Rough figures, taken from calculations and perturbed at random

According to approximate HSE06, a titanium-on-hafnium substitution adjacent to an yttrium-on-zirconium substitution in monoclinic ordered Hf0.5Zr0.5O2 (Pc) (an ordered alloy) (remark: the host may rearrange around Ti_Hf–Y_Zr(+1); the host may rearrange around Ti_Hf(+2); the host may rearrange around Y_Zr(+1)) has a complex binding energy (Fermi level at the host's own trapped hole's level, positive if bound) of 0.13 eV. At the approximate HSE06 level, a germanium-on-lanthanum substitution adjacent to a germanium-on-lanthanum substitution in hexagonal lanthanum(III) oxide (remark: some electrons of Ge_La–Ge_La(-4) may be the host's own; Ge_La–Ge_La(-4) may not be converged; the host may rearrange around Ge_La–Ge_La(-4)) shows a complex binding energy ((Ge_La-Ge_La)^4- from Ge_La^3- + Ge_La^-, positive if bound) of -0.44 eV. At the approximate HSE06 level, a gallium-on-indium substitution adjacent to a nitrogen-on-oxygen substitution in bixbyite indium sesquioxide (Ia-3) shows a complex binding energy ((Ga_In-N_O)^- from Ga_In^0 + N_O^-, positive if bound) of 0.26 eV. According to approximate HSE06, a phosphorus-on-carbon substitution adjacent to a phosphorus-on-carbon substitution in 4H-carborundum (P6_3mc) has a complex binding energy (neutral defects, positive if bound) of -0.63 eV. According to approximate HSE06, a fluorine-on-oxygen substitution adjacent to a hafnium-on-indium substitution in monoclinic InGaZnO4 (indium gallium zinc oxide) (P2/m) (an ordered alloy) has a complex binding energy ((F_O-Hf_In)^2+ from F_O^+ + Hf_In^+, positive if bound) of -0.43 eV. At the approximate HSE06 level, a phosphorus-on-nitrogen substitution adjacent to a phosphorus-on-nitrogen substitution in wurtzite gallium(III) nitride shows a complex binding energy ((P_N-P_N)^0 from P_N^0 + P_N^0, positive if bound) of 0.04 eV. At the approximate HSE06 level, a nitrogen-on-oxygen substitution adjacent to a missing oxygen atom in orthorhombic HfO2 (hafnium dioxide) (Pca2_1) (remark: a level of N_O–v_O may be missing) shows a complex binding energy ((N_O-v_O)^0 from N_O^- + v_O^+, positive if bound) of 0.12 eV. At the approximate HSE06 level, a magnesium-on-silicon substitution adjacent to interstitial potassium in α-quartz silicon dioxide (P3_221) (remark: the host may rearrange around Mg_Si(0)) shows a complex binding energy (neutral defects, positive if bound) of 6.82 eV.